ErScSeS2 (Pnma), Se migration by the interstitial mechanism, charge: 1, path: the easiest by ML-HSE06 on a learned potential's paths => migration energy ΔEm 0.42 eV
Cu₃In (Pmmn, orthorhombic), (0 0 1) slab by an ML model of the study of adsorption in HSE06+D4 (starting from r2SCAN's structures) => CO adsorption energy (HSE06+D4) -0.72 eV
TiB/Si(110), with C segregation by ML-r2SCAN with HSE06 band edges (remark: this method failed a lab check) => electron injection barrier 0.43 eV
Pt₂Si(112)/Ru(0001) interface by ML-r2SCAN+rVV10 (remark: this method failed a lab check) => work of separation 4.04 J/m2
Sr₂In₂O₅ (C2/m, monoclinic), H in an interstitial position by ML-r2SCAN with HSE06 band edges (remark: further charges may be stable) => (+/0) level relative to the valence band maximum 3.00 eV
PtMgB₄C₁₆N₁₆ (P-3m1, trigonal) by ML-HSE06+D3 => enthalpy of formation 0.18 eV atom⁻¹
P6₃22 Ni₃N(0001) on a Cmmm Nb₅B₆(010) substrate by ML-r2SCAN+rVV10 (remark: this method failed a lab check) => work of separation 5.25 J/m2
In0.875Ga0.125As/In0.1875Al0.8125As0.3125Sb0.6875 on In0.75Al0.25As(110) by ML-HSE06 with spin–orbit coupling (remark: this method failed a lab check) => valence band discontinuity ΔEv (positive if higher in the first layer) -0.20 eV
GaN/Ca₂Ta₂O₇ interface by ML-r2SCAN with hybrid band edges (remark: a learned potential made the glass; this method failed a lab check) => conduction band discontinuity ΔEc (positive if higher in the insulator) 1.82 eV
SrAg2Sn2 (I4/mmm), Ag and Sn on each other's sites, charge: 0 by ML-r2SCAN => energy cost of swapping two nearby atoms 0.58 eV
MoCrMnGa (F-43m, cubic) by ML-r2SCAN => compression modulus 149 GPa
Ca10Mn7Be7P16 (P-31m) by ML-r2SCAN (remark: without LO-TO splitting) => highest phonon wavenumber at q = 0 (without LO–TO splitting) 550 1/cm
TlTiTaO₆ (P312, trigonal) by ML-r2SCAN => shear modulus of elasticity 63 GPa
Ta₂PdAl₃ (P6₃/mmc, hexagonal), (10-10) slab by ML-r2SCAN => OH adsorption energy using the regularized-restored SCAN (r²SCAN) functional -2.03 eV
Ge₂N (I-4, tetragonal), (1 0 3) slab by ML-r2SCAN+rVV10 => vacuum work function 4.65 eV
amorphous Y53Cd47 oxynitride with 20% N by ML-r2SCAN (remark: a learned potential made the glass) => ΔEf -2.20 eV atom⁻¹
CaSrTeSe (P-1, triclinic), at a temperature of 300 K by ML-r2SCAN+rVV10 => phonon thermal conductivity of the isotopically pure crystal 5.2 W m⁻¹ K⁻¹
melt-quenched amorphous SiN₁.₄₃₉ (2.686 g/cm3) by ML-r2SCAN+rVV10 (remark: a learned potential made the glass) => energy of formation -0.99 eV atom⁻¹
ScRh₃Al₂ (P6/mmm, hexagonal) by ML-r2SCAN => shear modulus of elasticity 81 GPa
Fm-3m HfC(100) on Pmc21 AlInN2(100) [wurtzite (11-20)] by ML-r2SCAN+rVV10 (remark: this method failed a lab check) => work of separation 1.86 J/m2
Sr12Zn6O23 (P-1) by ML-HSE06 => predicted electronic band gap 2.95 eV
Ba₃P₃N₇ (R3, rhombohedral) by ML-r2SCAN (remark: without LO-TO splitting) => highest phonon wavenumber at q = 0 (without LO–TO splitting) 1081 1/cm
RuMo₂Se₄ (P-1, triclinic), N-on-Se substitution by ML-r2SCAN with HSE06 band edges (remark: further charges may be stable) => (0/-) level relative to the valence band maximum 0.32 eV
a-MoP (atomic ratio Mo:P = 79:21) by ML-r2SCAN (remark: a learned potential made the glass; the modulus is about 15% above a fully relaxed glass's) => Young's modulus of elasticity 192 GPa
Zr3Pt on amorphous HfO2 by ML-r2SCAN (remark: a learned potential made the glass) => unrelaxed W_sep 3.54 J/m2
melt-quenched amorphous La₃₀.₂Si₃.₅Hf₃.₁Lu₁.₉O₆₁.₃ by ML-r2SCAN (remark: a learned potential made the glass) => DC dielectric constant 23.6
melt-quenched amorphous SiSeS (atomic ratio Si:Se:S = 29:31:40) by an ML model of a learned potential => mass density (ρ) 2.29 g/cc
melt-quenched amorphous Sn₁₈.₂P₆.₇In₅.₇Sc₃O₆₆.₃ by ML-r2SCAN (remark: a learned potential made the glass) => DC dielectric constant 12.6
Y₃CrPd₁₂ (P4/mmm, tetragonal), (1 0 1) slab by ML-r2SCAN => surface energy σ 1.65 J/m2
Ga₃AsSe₆ (P-1, triclinic) by ML-r2SCAN+rVV10 => directionally averaged lattice thermal conductivity κl at 300 K for a monoisotopic composition (Peierls–Boltzmann equation, r2SCAN) 1.47 W m⁻¹ K⁻¹
Y₂Mg₃Si₆NiRu₁₀ (R32, rhombohedral) by ML-r2SCAN => plasma energy 2.40 eV
melt-quenched amorphous Si₃₂.₄Sc₃.₂O₅₄.₁N₁₀.₃ by ML-r2SCAN (remark: a learned potential made the glass) => ΔEf -2.61 eV atom⁻¹